1. In0.4375Ga0.5625As/In0.4375Al0.5625As on InP(001): ML-HSE06+SOC (remark: this method failed a lab check) hole barrier from the first layer into the second 0.3 eV